Surrogate-model predictions

| crystal | method | remark | work of separation [J/m²] |
|---|---|---|---|
| MgAg (100) [Pm-3m]/SiO2 (100) [P4_12_12] | ML-estimated r²SCAN+rVV10 | this method failed a lab check: work of separation | 2.4 |
| Fm-3m Co(111) on Cmcm TaB(010) | ML-estimated r²SCAN+rVV10 | - | 5.2 |
| Mo2GaC (10-10) [P6_3/mmc]/Ba2ZnBi2 (011) [Ibam] | ML-estimated r²SCAN+rVV10 | this method failed a lab check: work of separation | 1.1 |
| Nb3Pt (111) [Pm-3n]/TaSe3 (10-1) [P2_1/m] | ML-estimated r²SCAN+rVV10 | - | 2.4 |
| P6/mmm YSi2(11-20) on I4/mmm Mn2Au(110) | ML-estimated r²SCAN+rVV10 | - | 2.2 |
| K (100) [Im-3m]/Co2Al9 (001) [P2_1/c] | ML-estimated r²SCAN+rVV10 | - | 0.9 |
| Zr2Si (001) [I4/mcm]/B13C2 (0001) [R-3m] | ML-estimated r²SCAN+rVV10 | - | 4.3 |
| LaMg3 (111) [Fm-3m]/V3Ge (110) [Pm-3n] | ML-estimated r²SCAN+rVV10 | - | 2.9 |
| RuB2 (001) [Pmmn]/PtCoO2 (01-12) [R-3m] | ML-estimated r²SCAN+rVV10 | - | 2.5 |
| Ti2N (210) [P4_2/mnm]/CuInO2 (01-12) [R-3m] | ML-estimated r²SCAN+rVV10 | this method failed a lab check: work of separation | 2.9 |
| Y3TaO7 (010) [C222_1]/Ag2O3 (010) [Fdd2] | ML-estimated r²SCAN+rVV10 | - | 1.5 |
| Im-3m Ta(111) on Pnma Cr3C(010) | ML-estimated r²SCAN+rVV10 | - | 5.8 |
| Rh(001) on MoSi2(101) (molybdenum disilicide structure) | ML-estimated r²SCAN+rVV10 | this method has passed no lab check, and failed one on pairs that react | 5.1 |
| FeB (001) [Pnma]/Pt2Si (112) [I4/mmm] | ML-estimated r²SCAN+rVV10 | - | 2.8 |
| Zr (10-10) [P6_3/mmc]/Cr3C (010) [Pnma] | ML-estimated r²SCAN+rVV10 | - | 4.7 |
| TiAl (101)–InTaO4 (−111) interface | ML-estimated r²SCAN+rVV10 | this method failed a lab check: a work of adhesion's change between two substrates | 2.2 |